Estimated by a model fitted to DFT

| crystal | method | remark | result |
|---|---|---|---|
| cubic RhSi(110)/cubic InSb(110) interface | ML-predicted r2SCAN+rVV10 | this method failed a lab check: work of separation | ideal work of separation (W_sep) 1.32 J m⁻² |
| cubic SiGe(110)/trigonal La₂O₂Se(0001) interface | ML-predicted r2SCAN+rVV10 | - | ideal work of separation (W_sep) 0.94 J m⁻² |
| Fm-3m Yb(100) on C2/m Sc2Si2O7(110) | ML-predicted r2SCAN+rVV10 | this method failed a lab check: work of separation | ideal work of separation (W_sep) 0.98 J m⁻² |
| tetragonal Cr₅B₃(001)/tetragonal HfO₂(100) interface | ML-predicted r2SCAN+rVV10 | this method failed a lab check: work of separation | ideal work of separation (W_sep) 2.68 J m⁻² |
| Ir(111) on WO3(010) (monoclinic tungsten trioxide structure) | ML-predicted r2SCAN+rVV10 | this method failed a lab check: a work of adhesion's change between two substrates | separation work 0.64 J m⁻² |
| orthorhombic MoP₂(021)/cubic NbN(100) interface | ML-predicted r2SCAN+rVV10 | - | ideal work of separation (W_sep) 1.88 J m⁻² |
| CsCl-type NdCd(100)/trigonal Ag₂BaS₂(0001) interface | ML-predicted r2SCAN+rVV10 | this method failed a lab check: work of separation | ideal work of separation (W_sep) 1.98 J m⁻² |
| body-centered tetragonal In(101)/rhombohedral Ni₃C(101̄4) interface | ML-predicted r2SCAN+rVV10 | - | ideal work of separation (W_sep) 3.19 J m⁻² |
| α-W(100)/orthorhombic SrNbO₃(010) interface | ML-predicted r2SCAN+rVV10 | - | ideal work of separation (W_sep) 3.16 J m⁻² |
| P-3m1 Pd3P2S8(0001) on R-3m Ba2NF(01-12) | ML-predicted r2SCAN+rVV10 | - | ideal work of separation (W_sep) 1.16 J m⁻² |
| film of CoAl(110) on CaSnO₃(001) (orthorhombic perovskite structure) | ML-predicted r2SCAN+rVV10 | this method failed a lab check: a work of adhesion's change between two substrates | separation work 2.38 J m⁻² |
| tetragonal NbP(101)/trigonal SnSe₂(0001) interface | ML-predicted r2SCAN+rVV10 | this method failed a lab check: work of separation | ideal work of separation (W_sep) 1.97 J m⁻² |
| cubic YMg(100)/fcc Rh(111) interface | ML-predicted r2SCAN+rVV10 | - | ideal work of separation (W_sep) 4.13 J m⁻² |
| hexagonal C(0001)/trigonal Pr₂O₂Se(0001) interface | ML-predicted r2SCAN+rVV10 | this method failed a lab check: work of separation | ideal work of separation (W_sep) 0.35 J m⁻² |
| orthorhombic VB(010)/cubic InAs(100) interface | ML-predicted r2SCAN+rVV10 | this method failed a lab check: work of separation | ideal work of separation (W_sep) 3.07 J m⁻² |
| cubic Laves phase PrPt₂(110)/cubic GaAs(110) interface | ML-predicted r2SCAN+rVV10 | this method failed a lab check: work of separation | ideal work of separation (W_sep) 1.91 J m⁻² |